Estimated by a model fitted to DFT

Compound & Theory & Remark & Work of separation W$_{sep}$ [J/m^2] \\
\hline
SrCaSn (100) (Pnma) grown on Ba$_2$OTe (001) (P4/nmm) & ML-r2SCAN+rVV10 & - & 0.72 \\
Co$_2$FeAl (100) (Fm-3m) grown on Ni$_3$B (001) (Pnma) & ML-r2SCAN+rVV10 & - & 4.64 \\
W$_2$B (001) (I4/mcm) grown on SrTiO$_3$ (100) (Pm-3m) & ML-r2SCAN+rVV10 & this method failed a lab check: work of separation & 4.01 \\
Cu (110) (Fm-3m) grown on NbSe$_2$ (0001) (P6$_3$/mmc) & ML-r2SCAN+rVV10 & - & 1.61 \\